Crystal & Symmetry & Theory & Atomization energy per atom [eV atom⁻¹] \\
\hline
As2 Ir3 Si1 Sn6 & #186 & ML-r²SCAN & 4.51 \\
Al1 O2 Zn1 & #14 & ML-r²SCAN & 5.09 \\
La1 N10 Sc8 Y1 & #33 & ML-r²SCAN & 6.43 \\
Rh1 Si4 Sr3 & #12 & ML-r²SCAN & 4.27 \\
C10H4Cl4N2O2 & C2/c & ML-r²SCAN+rVV10 & 5.03 \\
Al3 B12 Cr1 Fe2 & #71 & ML-r²SCAN & 5.61 \\
Ag3 Al4 Ga1 La2 & #115 & ML-r²SCAN & 3.81 \\
Au4 Ni1 Pa1 & #129 & ML-r²SCAN & 4.46 \\
Ca2 Cu1 Mo1 O6 & #148 & ML-r²SCAN & 5.42 \\
CuLu15O24 & P2/c & ML-r²SCAN & 7.02 \\
Ca1 Ga1 In1 La1 & #216 & ML-r²SCAN & 3.41 \\
Bi7 In1 Sb8 Se32 & #5 & ML-r²SCAN & 2.80 \\
Ca5 Cu14 Ga5 Rh2 & #157 & ML-r²SCAN & 3.72 \\
Al1 Cs3 H6 & #225 & ML-r²SCAN & 2.25 \\
In1 K3 Te3 & #147 & ML-r²SCAN+rVV10 & 2.88 \\
Au3 Bi1 Ge1 In2 Sr2 & #59 & ML-r²SCAN+rVV10 & 3.59 \\
Cd1 Eu4 O12 Ti3 & #8 & ML-r²SCAN & 6.13 \\
Ta2VNi6Pt6Rh2C & P-1 & ML-r²SCAN & 6.01 \\
Al3 C1 S4 Y8 & #166 & ML-r²SCAN & 5.30 \\
Mn1 Ta4 Tl3 & #123 & ML-r²SCAN & 4.95 \\
Bi8 Ca8 Ga1 Se32 Y7 & #8 & ML-r²SCAN & 4.13 \\
Sb2 Se5 Zn2 & #160 & ML-r²SCAN+rVV10 & 2.90 \\
Sr4Pt9Al13 & P-6m2 & ML-r²SCAN & 5.05 \\
Ca2 Hg1 Se3 & #164 & ML-r²SCAN+rVV10 & 3.80 \\